Task: estimate the ML-r²SCAN result for Pu2RuB6 (No. 43).
Answer: estimated VBM–CBM gap 0.00 eV

Task: estimate the ML model of a learned potential result for amorphous Sc20.9Si13.8Ta4.7O40N20.6.
Answer: density ρ 4.19 g/cm³

Task: estimate the ML-r2SCAN+rVV10 result for Hf3Zr6Si3O4 (No. 83).
Answer: estimated VBM–CBM gap 0.00 eV

Task: estimate the ML-r²SCAN result for the (100) Sr8Ir2In surface (No. 12).
Answer: E_ads of OOH (r2SCAN) 0.96 eV

Task: estimate the ML-HSE result for Ni5V2O8 (C2).
Answer: estimated VBM–CBM gap 2.60 eV

Task: estimate the ML-r²SCAN result for La2YNb6N12 (No. 63).
Answer: modulus of rigidity (G) 132 GPa

Q: What does ML-r²SCAN give for a-Al2O3 with a largely disordered Ag3Ru metal gate, interfacial oxygen 2 nm⁻² (remark: a learned potential made the glass)?
A: The work per unit area to separate the interface without relaxation is 1.75 J m-2.

Q: What does ML-r²SCAN give for Na4DyO5 (No. 87)?
A: The modulus of rigidity (G) is 35.5 GPa.